Machine-learning estimates, not calculations

ML-estimated r²SCAN+rVV10 run on cubic ZnS(110)/monoclinic ZnAs2(100) stack finished: ideal work of separation = 0.33 J m-2
ML-estimated r²SCAN+rVV10 run on R-3m NaErS2(10-14) on I-42d CuGaSe2(110) finished: ideal work of separation = 0.56 J m-2
ML-estimated r²SCAN+rVV10 run on tetragonal TaAs(103)/wolframite-type ZnWO4(010) stack (remark: this method failed a lab check: work of separation) finished: ideal work of separation = 0.56 J m-2
ML-estimated r²SCAN+rVV10 run on Pb(111) on top of N-terminated Ti3AlN(111) (remark: this method has passed no lab check, and failed one on pairs that react) finished: ideal work of separation = 1.26 J m-2
ML-estimated r²SCAN+rVV10 run on Hf(0001) on top of B-terminated VB2(0001) (remark: this method has passed no lab check, and failed one on pairs that react) finished: ideal work of separation = 7.3 J m-2
ML-estimated r²SCAN+rVV10 run on I4/mmm Mn2Au(001) on P4/mmm NbRu(111) finished: ideal work of separation = 4.06 J m-2
ML-estimated r²SCAN+rVV10 run on rhombohedral TlBiS2(10-14)/tetragonal SrHBr(001) stack finished: ideal work of separation = 0.44 J m-2
ML-estimated r²SCAN+rVV10 run on tetragonal Fe2B(001)/β-DyH2(110) stack finished: ideal work of separation = 2.63 J m-2
ML-estimated r²SCAN+rVV10 run on MAX-phase Ti2GaN(0001)/cubic HoTl(100) stack finished: ideal work of separation = 3.36 J m-2
ML-estimated r²SCAN+rVV10 run on hexagonal Hf5Si3(10-10)/cubic ZnS(100) stack (remark: this method failed a lab check: work of separation) finished: ideal work of separation = 2.55 J m-2
ML-estimated r²SCAN+rVV10 run on Pm-3m MgPd(111) on I4/m CsAgO(110) (remark: this method failed a lab check: work of separation) finished: ideal work of separation = 1.02 J m-2
ML-estimated r²SCAN+rVV10 run on tetragonal Nb5Se4(100)/tetragonal InBi(001) stack finished: ideal work of separation = 0.37 J m-2